Rough figures, taken from calculations and perturbed at random

We ran approximate HSE06 on the Hf_Al-Hf_Al complex in θ-Al2O3 (remark: the host may rearrange around Hf_Al–Hf_Al(-1)) and found that its binding energy (positive if they attract) (Hf_Al(-1) + Hf_Al(0) → Hf_Al–Hf_Al(-1)) is 1.29 eV.
We ran approximate HSE06 on the As_Si substitutional defect paired with the C_Si substitutional defect at nearest-neighbour distance in α-quartz SiO2 and found that its fixed-charge binding energy for As_Si(+1) + C_Si(0) → As_Si–C_Si(+1) is 0.1 eV.